{"compound": "TcCs2OSe5", "space_group": "Pnma", "method": "ML-r2SCAN + SOC", "magnitude of the valence-band spin splitting [meV]": 0.00}
{"compound": "SnBa3O4", "space_group": "Pmn2_1", "method": "ML-r2SCAN + SOC", "magnitude of the valence-band spin splitting [meV]": 0.14}
{"compound": "Ge18H28Cl4N4O10S2Zn", "space_group": "P-1", "method": "ML-r2SCAN + SOC", "magnitude of the valence-band spin splitting [meV]": 0.00}
{"compound": "CsRb5Se2I8Br6", "space_group": "I4/mmm", "method": "ML-r2SCAN + SOC", "magnitude of the valence-band spin splitting [meV]": 0.00}
{"compound": "C6K6N2O4", "space_group": "Pc", "method": "ML-r2SCAN + SOC", "magnitude of the valence-band spin splitting [meV]": 0.01}
{"compound": "Rh2AgNbRb2Cs2S8", "space_group": "P1", "method": "ML-r2SCAN + SOC", "magnitude of the valence-band spin splitting [meV]": 5.75}
{"compound": "Fr3Sr2CaCl9", "space_group": "P-3m1", "method": "ML-r2SCAN + SOC", "magnitude of the valence-band spin splitting [meV]": 0.00}
{"compound": "C12H12ClO2P", "space_group": "P2_1", "method": "ML-r2SCAN + SOC", "magnitude of the valence-band spin splitting [meV]": 0.03}
{"compound": "Zn2K2O3", "space_group": "P4_32_12", "method": "ML-r2SCAN + SOC", "magnitude of the valence-band spin splitting [meV]": 0.04}
{"compound": "Rh4GaAgO8", "space_group": "F-43m", "method": "ML-r2SCAN + SOC", "magnitude of the valence-band spin splitting [meV]": 0.07}
{"compound": "C9H6O6", "space_group": "P-1", "method": "ML-r2SCAN + SOC", "magnitude of the valence-band spin splitting [meV]": 0.00}
{"compound": "CaBa2I6", "space_group": "C2/m", "method": "ML-r2SCAN + SOC", "magnitude of the valence-band spin splitting [meV]": 0.00}